Learned estimates of DFT results for known or invented materials (not calculations):

We ran ML-r2SCAN on CaSnSe2 [R-3m, rhombohedral] and found that its clamped-ion permittivity ε∞ computed with the r2SCAN functional is 9.3.